Rough figures, taken from calculations and perturbed at random.

Approximate HSE06 predicts the E(impurity at interface) − E(impurity in bulk Ge) for antimony occupying the germanium site at the interface of GaAs grown on (001)-oriented germanium (1.55×10¹⁴ per cm²) to be about -0.14 eV.
In the approximate r2SCAN description of a vacancy of Be next to a vacancy of Be in wurtzite BeO (P63mc) (remark: v_Be–v_Be(-3) may not be converged; v_Be–v_Be(-4) may not be converged; v_Be–v_Be can rearrange into a lower defect), the transition level (3-/4-) above Ev is about 3.1 eV.
Applied to A15 W(111) deposited on rhombohedral InSe(0001) (remark: this method failed a lab check: a barrier's change between two metals on one substrate), approximate r²SCAN+rVV10 with HSE06 band edges gives the p-type barrier height as about 0.52 eV.
The p-type barrier height obtained with approximate r²SCAN with HSE06 band edges for RhSn2 in contact with AlGaN2(000-1) (remark: this method failed its lab check) is 1.95 eV.
The approximate HSE06+SOC electron Schottky barrier shift ΔφBn for substitutional C on Si site 2 of plane 3, with 4 Si nearest neighbors, in sample 26 of an amorphous Ti0.50Si0.50 contact to Si is 0.29 eV.
The table lists the approximate HSE06 energy of segregation to the interface from within GaSb for P in place of Sb at the interface of InAs on GaSb(001) (1.33×10¹⁴ per cm²) as about -0.10 eV.
For diffusion of interstitial Ta in rhombohedral YOF (+2 charge state, unpaired electrons: 1) (remark: In r2SCAN the search met a form with two or more host atoms on other elements' sites, 2.2 eV under the path's top), approximate r2SCAN gives the E_mig within the (0 0 1) plane as about 4.38 eV.
With the approximate r2SCAN functional, the ideal work of separation with unrelaxed surfaces for the ZrO2–largely disordered Ba3Ir interface, interfacial oxygen 2 nm⁻² (remark: a learned potential made the glass) works out to about 2.6 J/m².
Approximate r²SCAN+rVV10 with HSE06 band edges CBM of GaP relative to BiVO4 for orthorhombic BiVO4(010) with a GaP(110) overlayer: about 1.46 eV.
We report the approximate r2SCAN donor level (+/0) above Ev for Hf on Si's site next to a vacancy of N in β-Si3N4 (P63/m) as about 1.34 eV.
The predicted binding energy for neutral pair from neutral constituents (energy cost of separating the pair) for a vacancy–Si defect pair (Va_O–Si_Zn) in wurtzite ZnO, using approximate HSE06, is -0.8 eV.
We report the approximate r2SCAN GB segregation energy E_seg per defect for a Σ13(134) grain boundary in Cu with O in hole 1 as -0.84 eV.
The predicted E(interstitial at interface) − E(main interface site) for N in place of Ge or Si at the interface of Si0.75Ge0.25 on Si(001) (1.69×10¹⁴ per cm²) (remark: another sort of site lies lower; the alloy is an ordered stand-in; a nearly equal site gives another shift), using approximate r2SCAN, is about -0.32 eV.
Turning to Cr3C2(001) on top of MgPd(100), the approximate r²SCAN+rVV10 work of interfacial separation amounts to about 4.12 J/m².
For a Ga–C defect pair (Ga_Hf–C_O) in HfZrO4 (Pc, an ordered alloy), approximate r2SCAN gives the transition level (3+/+) above Ev as 2.00 eV.
Approximate r2SCAN metastable donor level (+/0) above Ev for interstitial H next to interstitial N in monoclinic HfO2 (P21/c) (remark: H_i–N_i can rearrange into a lower defect): about 1.17 eV.
In this work, the donor level (+/0) above Ev for interstitial O (O_i) in InGaZnO4 (P2/m, an ordered alloy) at the approximate r2SCAN level is about 0.15 eV.
Note on Si on Al's site next to Si on Al's site in α-Al2O3 (R-3c): metastable acceptor level (0/-) below Ec with approximate HSE06 is 1.0 eV.
